Within ML-DFT-r2SCAN, YPt$_{5}$As [P4/mmm, No. 123] is found to have a 11 component of the elastic stiffness tensor in Voigt notation of 257 GPa.

Within ML-DFT-r2SCAN, ordered Hf$_{0.75}$Ti$_{0.25}$Al$_{2}$ [R3m, No. 160] is found to have a 11 component of the elastic stiffness tensor in Voigt notation of 271 GPa.

Within ML-DFT-r2SCAN, ZrHfAl6 [P4/mmm] is found to have a 11 component of the elastic stiffness tensor in Voigt notation of 215 GPa.

Nb$_{2}$VO$_{6}$ [P4$_{2}$/mnm, No. 136] was studied in ML-r2SCAN+U, where its 11 component of the elastic stiffness tensor in Voigt notation equals 259 GPa.

Co$_{3}$GeB$_{12}$Mo$_{12}$ [P$\bar{3}$, No. 147] was studied in ML-DFT-r2SCAN, where its 11 component of the elastic stiffness tensor in Voigt notation equals 529 GPa.

In2HfNiSb2 [I-42d] was studied in ML-DFT-r2SCAN, where its 11 component of the elastic stiffness tensor in Voigt notation equals 139 GPa.

Within ML-DFT-r2SCAN, YCuZn [Imm2, No. 44] is found to have a 11 component of the elastic stiffness tensor in Voigt notation of 120 GPa.

YScNi$_{2}$Ge$_{2}$ [P$\bar{3}$m1, No. 164] was studied in ML-DFT-r2SCAN, where its 11 component of the elastic stiffness tensor in Voigt notation equals 248 GPa.

WMnRu6 [R-3m] was studied in ML-DFT-r2SCAN, where its 11 component of the elastic stiffness tensor in Voigt notation equals 485 GPa.

Within ML-DFT-r2SCAN, Ca$_{2}$FeTa$_{5}$B$_{2}$ [P4/mbm, No. 127] is found to have a 11 component of the elastic stiffness tensor in Voigt notation of 227 GPa.

Within ML-DFT-r2SCAN, Sc$_{2}$RuSi$_{2}$ [C2/m, No. 12] is found to have a 11 component of the elastic stiffness tensor in Voigt notation of 219 GPa.

Y$_{3}$SbAs$_{2}$ [Immm, No. 71] was studied in ML-r2SCAN+rVV10, where its 11 component of the elastic stiffness tensor in Voigt notation equals 160 GPa.